Rough figures, taken from calculations and perturbed at random.

For a system consisting of V_O-mediated S_O diffusion in wurtzite ZnO (P6_3mc, hexagonal, charge state 0) (remark: In r2SCAN, at the highest saddle, a mostly filled level lies 0.18 eV above the host's conduction edge, so with that method's gap the defect may not hold this charge there), the approximate r2SCAN migration barrier (within the (0 0 1) plane) is 2.8 eV.
The approximate r2SCAN with HSE06 band edges functional places the hole barrier for largely disordered BeRe on top of a-Al2O3, interfacial oxygen 4.5 nm⁻² (remark: a learned potential made the glass; doubtful) at about 3.92 eV.
As for Br_i at the Si0.5Ge0.5/Si(110) heterointerface (1.19×10¹⁴ per cm²) (remark: another sort of site lies lower; the alloy is an ordered stand-in), the segregation energy (from the interior of Si0.5Ge0.5) with approximate HSE06 comes out at about -0.01 eV.
Turning to a Ge2As2Te5(0001)/WS2(0001) junction, the approximate r2SCAN+rVV10 with HSE06 band edges conduction offset (film less substrate) amounts to about -0.16 eV.
Method: approximate r2SCAN+rVV10 with HSE06 band edges; property: valence offset (film less substrate); structure: a ThOSe(001)/AuBr(001) junction; value: 0.5 eV.
Checked the approximate r2SCAN+rVV10 unrelaxed work of separation for monolayer SnO on AuIn2(111) and got 0.73 J/m².
The approximate HSE06 value of the migration barrier (in all three dimensions) for indium interstitial migration in zinc blende CdTe (F-43m, cubic, charge state +1) is about 0.78 eV.
This section concerns the CuZn(110)–SrO(001) interface, whose electron barrier in approximate r2SCAN+rVV10 with HSE06 band edges is about 2.37 eV.
Note on a nearest-neighbor Sr_Hf–Y_Hf pair in HfZrO4 (Pc, monoclinic, an ordered alloy): transition level above valence band (-1/-3) with approximate PBE0 is about 2.0 eV.
Turning to the Th(100)/tetragonal HfO2(001) interface (remark: this method failed a lab check: a barrier's change between two metals on one substrate), the approximate r2SCAN+rVV10 with HSE06 band edges hole barrier amounts to 4.6 eV.
Within the approximate r2SCAN approximation, the energy relative to the main interface site (in place of Ga, in the second atomic layer of GaAs) for boron substituted for aluminum or gallium at the interface between AlAs and the GaAs(001) substrate (1.56×10¹⁴ per cm²) takes the value about 0.00 eV.
Checked the approximate HSE06 binding energy (positive if they attract) (between neutral defects) for a nearest-neighbor O_P–O_P pair in ZB InP and got 1.20 eV.
The approximate HSE06 number for the binding energy (positive if they attract) (Mg_In(-1) + v_P(+1) → Mg_In–v_P(0)) of a nearest-neighbor Mg_In–V_P pair in cubic InP (F-43m, cubic) is about 0.52 eV.
